Estimates for ideal, clean interfaces

With surrogate r²SCAN+rVV10, we obtain for C2/m NbSb2(10-1) grown on Fm-3m DyH2(111) a W_sep of 1.42 J/m^2.
Calculations on Imma BaAg2(011) grown on P212121 BeO2H2(011) with surrogate r²SCAN+rVV10 (remark: this method failed a lab check: work of separation) yield a W_sep of 0.6 J/m^2.
Calculations on C2/m BaBiO3(001) grown on P42/nmc HfO2(101) with surrogate r²SCAN+rVV10 yield a W_sep of 0.95 J/m^2.
Calculations on Im-3m Cs(100) grown on P4/nmm BaZrN2(001) with surrogate r²SCAN+rVV10 (remark: this method failed a lab check: work of separation) yield a W_sep of 0.24 J/m^2.
Calculations on P63/mmc Mo2GaC(0001) grown on P42/mnm CoGa3(111) with surrogate r²SCAN+rVV10 yield a W_sep of 4.07 J/m^2.
With surrogate r²SCAN+rVV10, we obtain for Pm-3n Nb3Ge(111) on C2/m AlNbO4(001) (remark: this method failed a lab check: work of separation) a W_sep of 1.33 J/m^2.
Calculations on P42/mnm CoF2(101) on Pnma BeAl2O4(100) with surrogate r²SCAN+rVV10 yield a W_sep of 1.78 J/m^2.
Calculations on Pm-3m CuAu3(100) on I-42d CuInSe2(101) with surrogate r²SCAN+rVV10 (remark: this method failed a lab check: work of separation) yield a W_sep of 1.39 J/m^2.
With surrogate r²SCAN+rVV10, we obtain for R-3m Bi2Te3(0001) grown on F-43m CuI(111)B a W_sep of 0.26 J/m^2.
With surrogate r²SCAN+rVV10, we obtain for P3112 V6C5(0001) grown on Pm-3m ErMg(100) a W_sep of 3.83 J/m^2.
Calculations on Pm-3m HfIr3(100) on I4/mmm Ba4Sb2O(001) with surrogate r²SCAN+rVV10 (remark: this method failed a lab check: work of separation) yield a W_sep of 1.97 J/m^2.
Calculations on P63/mmc Re(0001) on F-43m BP(111)B with surrogate r²SCAN+rVV10 (remark: this method failed a lab check: work of separation) yield a W_sep of 3.31 J/m^2.
Calculations on the InTaO4(010)/Ca(001) interface with surrogate r²SCAN+rVV10 (remark: this method failed a lab check: a work of adhesion's change between two substrates) yield a W_sep of 2.67 J/m^2.
With surrogate r²SCAN+rVV10, we obtain for CuAu(101) on SnO2(100) (rutile structure) (remark: this method failed a lab check: a work of adhesion's change between two substrates) a W_sep of 0.89 J/m^2.
Calculations on Pm-3m TiIr3(111) grown on Cmcm BaPd(010) with surrogate r²SCAN+rVV10 yield a W_sep of 2.01 J/m^2.
With surrogate r²SCAN+rVV10, we obtain for Fm-3m CdO(100) grown on P2/c GdTaO4(001) a W_sep of 1.06 J/m^2.
Calculations on Im-3m Ta(110) on Fm-3m Ac(100) with surrogate r²SCAN+rVV10 yield a W_sep of 2.4 J/m^2.
Calculations on I4/mmm Pt2Si(101) grown on Pm-3n Nb3Te(110) with surrogate r²SCAN+rVV10 yield a W_sep of 4.41 J/m^2.
Calculations on I4/mmm In(101) grown on I4/mmm Sr2TiO4(110) with surrogate r²SCAN+rVV10 (remark: this method failed a lab check: work of separation) yield a W_sep of 0.64 J/m^2.
With surrogate r²SCAN+rVV10, we obtain for F-43m AlAs(100) grown on I-42d MgSiAs2(001) a W_sep of 2.05 J/m^2.
Calculations on F-43m ZnS(110) grown on P21/c La2Si2O7(011) with surrogate r²SCAN+rVV10 yield a W_sep of 0.75 J/m^2.
With surrogate r²SCAN+rVV10, we obtain for Im-3m Ta(110) on Ia-3 Mg3P2(110) (remark: this method failed a lab check: work of separation) a W_sep of 2.61 J/m^2.
Calculations on Pnma IrGe(011) grown on Cmcm ZrSi2(010) with surrogate r²SCAN+rVV10 yield a W_sep of 3.43 J/m^2.
Calculations on Cmcm AgCuS(001) grown on P-3m1 BaMg2As2(0001) with surrogate r²SCAN+rVV10 yield a W_sep of 1.17 J/m^2.
With surrogate r²SCAN+rVV10, we obtain for P-3m1 Ta2C(0001) on Pm-3m PaIr3(111) a W_sep of 5.24 J/m^2.
With surrogate r²SCAN+rVV10, we obtain for Pm-3m TbZn(110) grown on C2/c LuNbO4(010) (remark: this method failed a lab check: work of separation) a W_sep of 1.39 J/m^2.
With surrogate r²SCAN+rVV10, we obtain for F-43m AlSb(100) on Pm-3m Na3OCl(100) a W_sep of 1.71 J/m^2.
With surrogate r²SCAN+rVV10, we obtain for I4/m Nb5Se4(100) on P2/c MgWO4(010) (remark: this method failed a lab check: work of separation) a W_sep of 0.2 J/m^2.
With surrogate r²SCAN+rVV10, we obtain for Pnma Cr3C(001) grown on I4/mcm Nb5Si3(100) a W_sep of 5.1 J/m^2.
Calculations on Fm-3m Li3Sb(110) grown on P63/mmc LiO(10-12) with surrogate r²SCAN+rVV10 yield a W_sep of 1.49 J/m^2.
With surrogate r²SCAN+rVV10, we obtain for the Ta-terminated ε-TaN-type TaN(0001)/Pb(001) interface (remark: this method has passed no lab check, and failed one on pairs that react) a W_sep of 3.02 J/m^2.
With surrogate r²SCAN+rVV10, we obtain for P63/mmc Dy(0001) grown on R-3m Ti8C5(0001) a W_sep of 3.45 J/m^2.